Surrogate-model predictions

With surrogate r2SCAN+rVV10, we obtain for P63/mmc Zn (0001) deposited on P4/mmm TaRu (101) an ideal work of separation of 2.94 J m-2.
With surrogate r2SCAN+rVV10, we obtain for P21/c ZrO2 (110) deposited on R-3m Sb2Te2Se (0001) an ideal work of separation of 0.47 J m-2.
With surrogate r2SCAN+rVV10, we obtain for P21/m HfS3 (001) deposited on F-43m TbNiSb (110) an ideal work of separation of 1.3 J m-2.
Calculations on Cmcm VB (010) deposited on P-6m2 TaN (10-11) with surrogate r2SCAN+rVV10 yield an ideal work of separation of 4.6 J m-2.
With surrogate r2SCAN+rVV10, we obtain for Pm-3m Ni3Ge (111) deposited on Im-3m Ta (110) an ideal work of separation of 4.81 J m-2.
With surrogate r2SCAN+rVV10, we obtain for Cmcm ZrGe2 (001) deposited on Fm-3m Ag (110) an ideal work of separation of 1.67 J m-2.
Calculations on Pna21 MgGeN2 (010) deposited on R-3m Ba3V2O8 (0001) with surrogate r2SCAN+rVV10 yield an ideal work of separation of 0.8 J m-2.
With surrogate r2SCAN+rVV10, we obtain for R-3m Bi2Te3 (0001) deposited on R-3 BiI3 (0001) an ideal work of separation of 0.24 J m-2.
Calculations on Imm2 Cu2SnTe3 (101) deposited on R-3m YOF (0001) with surrogate r2SCAN+rVV10 (remark: this method failed a lab check: work of separation) yield an ideal work of separation of 0.26 J m-2.
With surrogate r2SCAN+rVV10, we obtain for Fd-3m LiZn (110) deposited on P2/c InTaO4 (110) (remark: this method failed a lab check: work of separation) an ideal work of separation of 2.12 J m-2.
Calculations on I-42d AgInS2 (101) deposited on P63/mmc WSe2 (0001) with surrogate r2SCAN+rVV10 yield an ideal work of separation of 0.3 J m-2.
Calculations on I4/mcm CuAl2(110) on P-3m1 HfSe2(0001) with surrogate r2SCAN+rVV10 (remark: this method failed a lab check: work of separation) yield an ideal work of separation of 0.5 J m-2.
Calculations on Pmmn Ag3Sn (100) deposited on Pm-3m LaMg (110) with surrogate r2SCAN+rVV10 yield an ideal work of separation of 1.94 J m-2.
Calculations on the ZnF2 (110)–Be (0001) interface with surrogate r2SCAN+rVV10 (remark: this method failed a lab check: a work of adhesion's change between two substrates) yield an ideal work of separation of 0.69 J m-2.
Calculations on Pnma NiSi (001) deposited on Fd-3m C (111) with surrogate r2SCAN+rVV10 (remark: this method failed a lab check: work of separation) yield an ideal work of separation of 4.17 J m-2.
With surrogate r2SCAN+rVV10, we obtain for F-43m VFeSb (110) deposited on I-42d CuAlTe2 (110) an ideal work of separation of 2.02 J m-2.
With surrogate r2SCAN+rVV10, we obtain for I4/mcm Mo5Si3 (110) deposited on Im-3m Nb (100) an ideal work of separation of 5.05 J m-2.
With surrogate r2SCAN+rVV10, we obtain for Pm-3m TmAu (110) deposited on P4/mbm Ta3B2 (100) an ideal work of separation of 3.2 J m-2.
With surrogate r2SCAN+rVV10, we obtain for R-3c IrF3(10-14) on I-42d CuInSe2(110) an ideal work of separation of 1.88 J m-2.
With surrogate r2SCAN+rVV10, we obtain for P4/mmm MnAl(001) on P4/mbm Mo3B2(110) an ideal work of separation of 5.08 J m-2.
Calculations on P63/mmc Hf2S (10-12) deposited on Fd-3m ScNi2 (100) with surrogate r2SCAN+rVV10 yield an ideal work of separation of 3.91 J m-2.
Calculations on Pnma Cr3C (010) deposited on Pmc21 AlInN2 (100) [wurtzite (11-20)] with surrogate r2SCAN+rVV10 (remark: this method failed a lab check: work of separation) yield an ideal work of separation of 3.63 J m-2.
Calculations on Pm-3m Sc3InN (110) deposited on Cmcm Pd3S (001) with surrogate r2SCAN+rVV10 yield an ideal work of separation of 3.9 J m-2.
With surrogate r2SCAN+rVV10, we obtain for Fd-3m LaPt2 (110) deposited on Fm-3m CeO2 (110) (remark: this method failed a lab check: work of separation) an ideal work of separation of 2.33 J m-2.
Calculations on P4/mmm PdHg (110) deposited on Fd-3m NdMg2 (110) with surrogate r2SCAN+rVV10 yield an ideal work of separation of 2.3 J m-2.
With surrogate r2SCAN+rVV10, we obtain for Ta(110) on LiGaO2(100) (β-NaFeO2 structure) (remark: this method failed a lab check: a work of adhesion's change between two substrates) an ideal work of separation of 2.56 J m-2.
With surrogate r2SCAN+rVV10, we obtain for Pm-3m Sr3SnO (110) deposited on P2/c ScTaO4 (010) (remark: this method failed a lab check: work of separation) an ideal work of separation of 0.94 J m-2.
Calculations on Pm-3m ErMg (110) deposited on Fd-3m Si (100) with surrogate r2SCAN+rVV10 (remark: this method failed a lab check: work of separation) yield an ideal work of separation of 2.68 J m-2.
Calculations on Fd-3m MgAl2O4 (100) deposited on I-42m Cu2CdGeSe4 (001) with surrogate r2SCAN+rVV10 yield an ideal work of separation of 0.87 J m-2.
Calculations on P43212 Cu2S (100) deposited on P-4m2 InGaP2 (100) [zincblende (110)] with surrogate r2SCAN+rVV10 yield an ideal work of separation of 0.75 J m-2.
With surrogate r2SCAN+rVV10, we obtain for Pnma SrY2O4(001) on Fm-3m Tl2PtCl6(110) an ideal work of separation of 0.66 J m-2.
Calculations on I-42d ZnSnP2 (100) deposited on F-43m ZnS (110) with surrogate r2SCAN+rVV10 yield an ideal work of separation of 0.46 J m-2.